| compound | functional | remark | result |
|---|---|---|---|
| ZrSiTe/1L-ZrSe2 junction | ML-r²SCAN+rVV10 | - | work of adhesion W_adh for rigid separation 0.3 J m⁻² |
| Ca2Ta2O7(100) [Fd-3m] on BiTaO4(110) [Pnna] | ML-r²SCAN+rVV10 | this method failed a lab check | work of separation W_sep 1.7 J m⁻² |
| In0.125Ga0.875As/ZnSe on GaAs(001) | ML-HSE06 + spin-orbit coupling | this method failed a lab check | valence band offset (In0.125Ga0.875As relative to ZnSe) 1.0 eV |
| Ho0.7Mg0.3O1.35/GaN | ML-r²SCAN with hybrid band edges | a learned potential made the glass; this method failed a lab check; 4f levels left out | conduction band offset (Ho0.7Mg0.3O1.35 relative to GaN) 1.2 eV |